Wherever a method is named below, the value is a machine-learned estimate of what it would give, not a calculation or measurement. Some random noise has been added.

The table lists the estimated r2SCAN bulk-to-interface segregation energy for interstitial Mn at the interface of SiGe(110) with an overlayer of Lu (hcp) (remark: an idealized interface) as about -2.9 eV.
Modelling Co at an interstitial site at the interface between Nb and Si(001) (remark: an idealized interface) with estimated r2SCAN, one finds that the segregation energy (energy change on moving the dopant from inside the semiconductor to its most stable interface site) is about -2.9 eV.
With the estimated r2SCAN functional, the interface segregation energy for a single Sn atom replacing Si at the interface of Ni2Si on SiGe(110) (remark: an idealized interface) works out to -0.6 eV.
With exchange and correlation described by estimated r2SCAN, the best-site segregation energy (interface minus semiconductor interior) for the Hf_i defect at the SiGe(110) face beneath a layer of RhGe (MnP type) (remark: an idealized interface) is about -3.31 eV.
Turning to substitutional Te on the Ge site at the interface of amorphous Al0.8Y0.2O1.5 on Ge(001) (remark: an idealized interface; a learned potential made the glass), the estimated r2SCAN bulk-to-interface transfer energy (dopant energy at the best interface site minus that in the semiconductor) amounts to about -1.40 eV.
For P on the Si sublattice placed at the IrO2-on-Si(110) interface (remark: an idealized interface), the estimated r2SCAN energy of segregation (dopant at the optimal interface site minus dopant in the semiconductor) is -1.32 eV.
With the estimated r2SCAN functional, the segregation energy (minimum dopant energy over interface sites minus its energy within the semiconductor) for Cl at an interstitial site at the Sn/Si(110) interface (remark: an idealized interface) works out to about -3.0 eV.
The dopant segregation energy for an interface between amorphous ZrO1.71N0.19 and SiGe3(001) containing a single B interstitial (remark: an idealized interface; a learned potential made the glass), according to estimated r2SCAN, is -4.3 eV.
Note on a substitutional Zn atom at the interface of Hf5Ge3 on Si(001) (remark: an idealized interface): solute segregation energy (energy with the dopant at its preferred interface site less that with it in the semiconductor) with estimated r2SCAN is -1.9 eV.
What does estimated r2SCAN give for the interfacial dopant segregation energy of ZrVSi (relaxed from COD 9008332) on SiGe(110) with a substitutional P atom at the interface (remark: an idealized interface)? -1.94 eV.
Here the segregation energy (energy change on moving the dopant from inside the semiconductor to its most stable interface site) for one Te atom in place of a host Si atom at an interface site in the AuCu/Si(001) stack (remark: an idealized interface) is given by estimated r2SCAN as about -1.23 eV.
